- CaHf(PO4)2 [P-3m1]: ML-DFT (r2SCAN) hole effective mass 3.11 m₀
- amorphous SiO2/HfO2 with an oxide layer of 75% Sr and 25% Ho: ML-DFT (r2SCAN) (remark: a learned potential made the glass; this method failed a lab check; the HfO2 is largely crystalline) threshold voltage shift -0.992 V